ML estimates for known or invented materials (not simulated directly)

Formula	Space group	System	Method	Ionization potential (IP) [eV]
InIrF6	C2/m	(100) surface, from the bulk band edges	ML-DFT-HSE06	7.93